Calculated results with some random noise added

We ran approximate HSE on Pd hopping between interstitial positions in 4H-SiC (neutral charge state) and found that its migration barrier (within the (0 0 1) plane) is 0.56 eV. When a H–vacancy defect pair (H_i–V_Al) in α-Al2O3 (R-3c, no. 167) is calculated with approximate HSE (remark: the host may rearrange around v_Al–H_i(-4); v_Al–H_i(-4) may not be converged), the transition level above valence band (-2/-4) is 7.14 eV. We ran approximate HSE on a Ca–Al defect pair (Ca_Hf–Al_Hf) in monoclinic HfO2 (remark: the host may rearrange around Al_Hf–Ca_Hf(-1)) and found that its transition level above valence band (-1/-3) is 1.95 eV. When O on N's site next to a vacancy of Al in wurtzite AlN (P63mc) is calculated with approximate HSE (remark: v_Al can rearrange into a lower defect), the binding energy (positive if they attract) (O_N(+1) + v_Al(-2) → O_N–v_Al(-1)) is 2.81 eV. We ran approximate HSE on B on Ga's site next to C on N's site in wurtzite GaN (P63mc) and found that its binding energy (positive if they attract) (between neutral defects) is 0.58 eV. When Zr hopping between interstitial positions in α-quartz SiO2 (2+ charge state, unpaired electrons: 2) is calculated with approximate HSE, the migration barrier (along [0 0 1]) is 0.42 eV. When a Li–Ga defect pair (Li_i–Ga_As) in zinc-blende GaAs is calculated with approximate HSE, the binding energy (positive if they attract) (Ga_As(0) + Li_i(+1) → Ga_As–Li_i(+1)) is 0.46 eV. We ran approximate HSE on N hopping between interstitial positions in monoclinic ZrO2 (3- charge state) (remark: The r2SCAN search in 96 sites also met a path whose top is at only about 1.2 eV) and found that its migration barrier (within the (1 0 0) plane) is 2.22 eV.